Q: What does ML-r²SCAN give for Rb2ZrAs2W2O11 in No. 119?
A: The cohesive energy with spin-orbit coupling is 5.53 eV/atom.

Task: estimate the ML-r²SCAN result for TlNiUS3 (thallium nickel uranium sulfide) in No. 63.
Answer: cohesive energy with spin-orbit coupling 4.44 eV/atom

Task: estimate the ML-r²SCAN result for intermetallic Ni3Au2In4 in No. 12.
Answer: cohesive energy with spin-orbit coupling 3.47 eV/atom

Task: estimate the ML-r²SCAN result for intermetallic YAuZnSn in No. 47.
Answer: cohesive energy with spin-orbit coupling 3.58 eV/atom

Task: estimate the ML-r²SCAN result for intermetallic La2Mg4PtAu in No. 38.
Answer: cohesive energy with spin-orbit coupling 3.54 eV/atom

Q: What does ML-r²SCAN give for RaFe2PtO5 (radium iron platinum oxide) in No. 127?
A: The cohesive energy with spin-orbit coupling is 4.98 eV/atom.

Q: What does ML-r2SCAN+rVV10 give for Li4I3Cl in No. 31?
A: The cohesive energy with spin-orbit coupling is 2.95 eV/atom.

Q: What does ML-r2SCAN+rVV10 give for Ta4Bi3Te (tantalum bismuth telluride) in No. 59?
A: The cohesive energy with spin-orbit coupling is 5.01 eV/atom.

Q: What does ML-r²SCAN give for intermetallic Cu3AuAl in No. 198?
A: The cohesive energy with spin-orbit coupling is 3.98 eV/atom.

Q: What does ML-r²SCAN give for intermetallic YNiAu in No. 189?
A: The cohesive energy with spin-orbit coupling is 4.66 eV/atom.

Task: estimate the ML-r²SCAN result for Mo3C2As in No. 194.
Answer: cohesive energy with spin-orbit coupling 6.00 eV/atom

Task: estimate the ML-r2SCAN+rVV10 result for Nb10Tl2In3Bi5Te30 in No. 11.
Answer: cohesive energy with spin-orbit coupling 3.55 eV/atom

Task: estimate the ML-r²SCAN result for Sr2SnO3 (strontium tin oxide) in No. 14.
Answer: cohesive energy with spin-orbit coupling 4.98 eV/atom

Q: What does ML-r2SCAN+rVV10 give for Hf2BiS2 (hafnium bismuth sulfide) in No. 166?
A: The cohesive energy with spin-orbit coupling is 5.30 eV/atom.

Q: What does ML-r²SCAN give for intermetallic W4Mo3Cr in No. 123?
A: The cohesive energy with spin-orbit coupling is 6.30 eV/atom.

Task: estimate the ML-r2SCAN+rVV10 result for TlYTe4 (thallium yttrium telluride) in No. 125.
Answer: cohesive energy with spin-orbit coupling 3.33 eV/atom

Task: estimate the ML-r²SCAN result for Zr4Pt2O (zirconium platinum oxide) in No. 139.
Answer: cohesive energy with spin-orbit coupling 6.54 eV/atom

Q: What does ML-r²SCAN give for intermetallic Zn3ScCa3 in No. 176?
A: The cohesive energy with spin-orbit coupling is 2.33 eV/atom.

Q: What does ML-r²SCAN give for intermetallic ScV4PdRh11 in No. 123?
A: The cohesive energy with spin-orbit coupling is 5.42 eV/atom.

Task: estimate the ML-r²SCAN result for Ti2VRhIr2Al2 in No. 115.
Answer: cohesive energy with spin-orbit coupling 5.91 eV/atom

Q: What does ML-r2SCAN+rVV10 give for PtWSe4 (platinum tungsten selenide) in No. 164?
A: The cohesive energy with spin-orbit coupling is 4.47 eV/atom.

Q: What does ML-r2SCAN+rVV10 give for KBi2O3F in No. 11?
A: The cohesive energy with spin-orbit coupling is 3.66 eV/atom.

Task: estimate the ML-r²SCAN result for C5PtCu6 in C2/m.
Answer: cohesive energy with spin-orbit coupling 5.30 eV/atom

Task: estimate the ML-r²SCAN result for Sc6Cu2Ge9AsPd in No. 115.
Answer: cohesive energy with spin-orbit coupling 4.44 eV/atom

Q: What does ML-r²SCAN give for intermetallic IrPtBe2 in No. 225?
A: The cohesive energy with spin-orbit coupling is 5.52 eV/atom.

Q: What does ML-r²SCAN give for intermetallic NbPd4Au in No. 12?
A: The cohesive energy with spin-orbit coupling is 4.71 eV/atom.

Task: estimate the ML-r²SCAN result for MgGe3P2 in C2/m.
Answer: cohesive energy with spin-orbit coupling 3.54 eV/atom

Task: estimate the ML-r²SCAN result for intermetallic Ca3FePt8 in No. 166.
Answer: cohesive energy with spin-orbit coupling 5.12 eV/atom

Task: estimate the ML-r2SCAN+rVV10 result for Y4Sr2TeSe in No. 10.
Answer: cohesive energy with spin-orbit coupling 4.15 eV/atom

Q: What does ML-r2SCAN+rVV10 give for BaCaHgTe3 (barium calcium mercury telluride) in No. 63?
A: The cohesive energy with spin-orbit coupling is 3.37 eV/atom.

Task: estimate the ML-r2SCAN+rVV10 result for CdGaSbS in No. 160.
Answer: cohesive energy with spin-orbit coupling 2.99 eV/atom

Task: estimate the ML-r²SCAN result for intermetallic Sc8NiGa3 in No. 186.
Answer: cohesive energy with spin-orbit coupling 4.25 eV/atom